Properties predicted by machine learning for known or invented materials (not first-principles results).

melt-quenched amorphous In5As20Sb5Se70 (at.%) / ML-r²SCAN (remark: a learned potential made the glass) / total dielectric constant (electronic + ionic) 13.5
amorphous Ti50W50 oxide / ML-r²SCAN (remark: a learned potential made the glass) / total dielectric constant (electronic + ionic) 16.8
melt-quenched amorphous Ge19Si15Te30S36 (at.%) / ML-r²SCAN (remark: a learned potential made the glass) / total dielectric constant (electronic + ionic) 11.1
amorphous Al60Sc21Si14Hf5 oxynitride with 34% N / ML-r²SCAN (remark: a learned potential made the glass) / total dielectric constant (electronic + ionic) 11.8